Q: What does ML-r2SCAN+rVV10 give for V_Nb[0] in tetragonal As5 Nb6 Si7 (space group P4mm, tetragonal) (Nb-rich)?
A: The formation energy is 3.5 eV.

Task: estimate the ML-r2SCAN+rVV10 with HSE06 band edges result for ML α-In₂Se₃ (tetrahedral In down) in contact with Co (10-10) (remark: this method failed a lab check).
Answer: electron barrier 0.2 eV

Task: estimate the ML-r2SCAN+U result for Cu3Ni2SbO6 (space group C2/m).
Answer: electron effective mass 0.5 m_e

Task: estimate the ML-RPBE result for the (105) facet of orthorhombic Mg2 Pd3 Sc3 (space group Immm, orthorhombic).
Answer: adsorption energy of H by RPBE -0.7 eV

Task: estimate the ML-r2SCAN+rVV10 with HSE06 band edges result for a rhombohedral CaPdF₆ (01-12)/cubic RbBr (110) stack.
Answer: valence offset (film less substrate) -2.7 eV

Task: estimate the ML-r2SCAN result for crystalline CdW on a-HfO₂ (remark: a learned potential made the glass).
Answer: unrelaxed work of separation 1.8 J/m²

Task: estimate the ML-r2SCAN+rVV10 result for monoclinic Cs5 P3 Si1 (space group P2₁/m, monoclinic).
Answer: hole mass 2.6 m_e

Q: What does ML-r2SCAN with HSE06 band edges give for vanadium incorporated on the Sn sublattice in tetragonal P4 Si1 Sn1 Zn2 (space group I-4, tetragonal) (in the growth that favours it most) (remark: further charges may be stable)?
A: The formation energy with Fermi level in mid gap is 1.3 eV.

Task: estimate the ML-r2SCAN+rVV10 result for cubic As1 Hg4 Li1 Te3 (space group P-43m, cubic).
Answer: formation energy -0.2 eV/atom

Q: What does ML-HSE06 give for trigonal Hf1 N2 Sr1 (space group P3₁21, trigonal)?
A: The estimated band gap is 3.2 eV.

Task: estimate the ML-r2SCAN result for Ti with Mn in solid solution (550 K).
Answer: free energy of segregation to grain boundaries -0.2 eV

Q: What does ML-r2SCAN+rVV10 with HSE06 band edges give for ML SnS in contact with NiSi₂ (111) (remark: this method failed a lab check)?
A: The electron barrier is 1.0 eV.

Q: What does ML-r2SCAN with HSE06's shift give for amorphous Zr67Zn22Ba11 oxynitride with 58% N (remark: a learned potential made the glass; this method failed a lab check)?
A: The estimated Tauc gap is 2.8 eV.

Q: What does ML-r2SCAN+rVV10 give for Cu (111) deposited on Sn-terminated SrSnO₃ (010) (remark: this method failed a lab check)?
A: The work of separation is 1.6 J/m².

Q: What does ML-r2SCAN+rVV10 give for tetragonal Ag1 Al1 S4 Sn1 (space group P4₃22, tetragonal)?
A: The mean lattice thermal conductivity with one isotope of each element at 300 K by the Boltzmann equation in r2SCAN is 2.4 W/(m K).

Q: What does ML-r2SCAN give for SiO₂/HfO₂ (amorphous, oxide dipole layer with Sm/Eu = 50/50) (remark: a learned potential made the glass; this method failed a lab check; the HfO2 is largely crystalline)?
A: The threshold shift is -0.46 V.